compound & functional & remark & result \\
\hline
Ga$_{0.5}$In$_{0.5}$As/In$_{0.3125}$Al$_{0.6875}$As$_{0.5}$Sb$_{0.5}$ heterostructure, coherently strained to (001)-oriented GaAs & ML-HSE06 + spin-orbit coupling & this method failed a lab check & band offset VBM(In$_{0.5}$Ga$_{0.5}$As) − VBM(In$_{0.3125}$Al$_{0.6875}$As$_{0.5}$Sb$_{0.5}$) -0.3 eV \\
AlAs/Ga$_{0.625}$In$_{0.375}$As heterostructure, coherently strained to (110)-oriented Ge & ML-HSE06 + spin-orbit coupling & this method failed a lab check & band offset VBM(AlAs) − VBM(In$_{0.375}$Ga$_{0.625}$As) -0.8 eV \\
In0.5625Ga0.4375As/In0.5Al0.5As on InAs0.4375P0.5625(110) & ML-HSE06 + spin-orbit coupling & this method failed a lab check & band offset VBM(In$_{0.5625}$Ga$_{0.4375}$As) − VBM(In$_{0.5}$Al$_{0.5}$As) 0.2 eV \\
Al0.375Ga0.625Sb/GaSb on AlP0.3125Sb0.6875(001) & ML-HSE06 + spin-orbit coupling & this method failed a lab check & band offset VBM(Al$_{0.375}$Ga$_{0.625}$Sb) − VBM(GaSb) -0.2 eV \\
Cd$_{0.6875}$Zn$_{0.3125}$Se/In$_{0.0625}$Al$_{0.9375}$As$_{0.625}$Sb$_{0.375}$ heterostructure, coherently strained to (110)-oriented In$_{0.423}$Ga$_{0.577}$As & ML-HSE06 + spin-orbit coupling & this method failed a lab check & band offset VBM(Zn$_{0.3125}$Cd$_{0.6875}$Se) − VBM(In$_{0.0625}$Al$_{0.9375}$As$_{0.625}$Sb$_{0.375}$) -0.9 eV \\
Mg$_{0.25}$Zn$_{0.75}$Se/Hg$_{0.3125}$Zn$_{0.6875}$S$_{0.6875}$Se$_{0.3125}$ heterostructure, coherently strained to (001)-oriented In$_{0.3125}$Ga$_{0.6875}$As & ML-HSE06 + spin-orbit coupling & this method failed a lab check & band offset VBM(Zn$_{0.75}$Mg$_{0.25}$Se) − VBM(Hg$_{0.3125}$Zn$_{0.6875}$S$_{0.6875}$Se$_{0.3125}$) -0.1 eV \\
In0.5Al0.1875Ga0.3125As/In0.25Al0.4375Ga0.3125As on GaAs(001) & ML-HSE06 + spin-orbit coupling & this method failed a lab check & band offset VBM(In$_{0.5}$Al$_{0.1875}$Ga$_{0.3125}$As) − VBM(In$_{0.25}$Al$_{0.4375}$Ga$_{0.3125}$As) 0.2 eV \\
Ga$_{0.875}$In$_{0.125}$As/Ga$_{0.875}$Al$_{0.125}$Sb heterostructure, coherently strained to (001)-oriented In$_{0.375}$Al$_{0.625}$As & ML-HSE06 + spin-orbit coupling & this method failed a lab check & band offset VBM(In$_{0.125}$Ga$_{0.875}$As) − VBM(Al$_{0.125}$Ga$_{0.875}$Sb) -0.8 eV \\
Hg$_{0.5625}$Mg$_{0.4375}$Se$_{0.1875}$Te$_{0.8125}$/CdTe heterostructure, coherently strained to (001)-oriented ZnTe & ML-HSE06 + spin-orbit coupling & this method failed a lab check & band offset VBM(Hg$_{0.5625}$Mg$_{0.4375}$Se$_{0.1875}$Te$_{0.8125}$) − VBM(CdTe) -0.1 eV \\
Cd$_{0.375}$Hg$_{0.625}$Te/Mg$_{0.6875}$Cd$_{0.3125}$Te heterostructure, coherently strained to (001)-oriented CdTe & ML-HSE06 + spin-orbit coupling & this method failed a lab check & band offset VBM(Hg$_{0.625}$Cd$_{0.375}$Te) − VBM(Cd$_{0.3125}$Mg$_{0.6875}$Te) 0.7 eV \\
In$_{0.125}$Al$_{0.625}$Ga$_{0.25}$N/GaN heterostructure, coherently strained to (10−10)-oriented Al$_{0.1875}$Ga$_{0.8125}$N & ML-HSE06 + spin-orbit coupling & this method failed a lab check & band offset VBM(In$_{0.125}$Al$_{0.625}$Ga$_{0.25}$N) − VBM(GaN) -0.3 eV \\
Si0.21875Ge0.78125/Si0.5Ge0.4375Sn0.0625 on Si(001) & ML-HSE06 + spin-orbit coupling & this method failed a lab check & band offset VBM(Si$_{0.21875}$Ge$_{0.78125}$) − VBM(Si$_{0.5}$Ge$_{0.4375}$Sn$_{0.0625}$) 0.1 eV \\
Ga$_{0.5}$Al$_{0.5}$Sb/AlSb$_{0.875}$As$_{0.125}$ heterostructure, coherently strained to (110)-oriented Zn$_{0.0625}$Cd$_{0.9375}$Te & ML-HSE06 + spin-orbit coupling & this method failed a lab check & band offset VBM(Al$_{0.5}$Ga$_{0.5}$Sb) − VBM(AlAs$_{0.125}$Sb$_{0.875}$) 0.2 eV \\
Cd$_{0.5625}$Zn$_{0.4375}$Se/Cd$_{0.6875}$Mg$_{0.3125}$S$_{0.875}$Se$_{0.125}$ heterostructure, coherently strained to (001)-oriented InP & ML-HSE06 + spin-orbit coupling & this method failed a lab check & band offset VBM(Zn$_{0.4375}$Cd$_{0.5625}$Se) − VBM(Cd$_{0.6875}$Mg$_{0.3125}$S$_{0.875}$Se$_{0.125}$) 0.7 eV \\
Ga$_{0.5625}$Al$_{0.4375}$As/Cd$_{0.8125}$Hg$_{0.1875}$Se heterostructure, coherently strained to (001)-oriented In$_{0.5}$Al$_{0.5}$As & ML-HSE06 + spin-orbit coupling & this method failed a lab check & band offset VBM(Al$_{0.4375}$Ga$_{0.5625}$As) − VBM(Hg$_{0.1875}$Cd$_{0.8125}$Se) 0.5 eV \\
Cd$_{0.9375}$Zn$_{0.0625}$Se/Hg$_{0.5}$Cd$_{0.5}$Se$_{0.625}$Te$_{0.375}$ heterostructure, coherently strained to (001)-oriented CdS$_{0.4375}$Te$_{0.5625}$ & ML-HSE06 + spin-orbit coupling & this method failed a lab check & band offset VBM(Zn$_{0.0625}$Cd$_{0.9375}$Se) − VBM(Hg$_{0.5}$Cd$_{0.5}$Se$_{0.625}$Te$_{0.375}$) -0.5 eV \\